Values estimated by a neural network for materials that may not exist

compound & symmetry & system & functional & heat of solution with respect to the pure elemental solute [eV] \\
\hline
tetragonal Ga & I4/mmm & boron dissolved at low concentration & ML-r2SCAN & 1.6 \\
Al & - & manganese dissolved at low concentration & ML-r2SCAN & -0.6 \\